Crystal	Space group	Functional	Result
FeMgO2	I-42d, no. 122	ML-HSE06 hybrid DFT	high-frequency dielectric constant ε_∞ 3.5
SnAu2BaSeS3	P1, no. 1	ML-r2SCAN and r2SCAN+rVV10	high-frequency dielectric constant ε_∞ 6.6
Au2GeSeS2	Cmc21, no. 36	ML-HSE06 hybrid DFT	high-frequency dielectric constant ε_∞ 6.9
strontium titanium trioxide	P1, no. 1	ML-r2SCAN meta-GGA	high-frequency dielectric constant ε_∞ 5.2
CuNa2P2O7	P4/mnc, no. 128	ML-r2SCAN meta-GGA	high-frequency dielectric constant ε_∞ 2.6
AlAgTeS	Pbam, no. 55	ML-r2SCAN meta-GGA	high-frequency dielectric constant ε_∞ 6.4
C36H38	P-1, no. 2	ML-r2SCAN meta-GGA	high-frequency dielectric constant ε_∞ (r2SCAN) 2.9
InK5Se4	P21/c, no. 14	ML-r2SCAN meta-GGA	high-frequency dielectric constant ε_∞ (r2SCAN) 3.6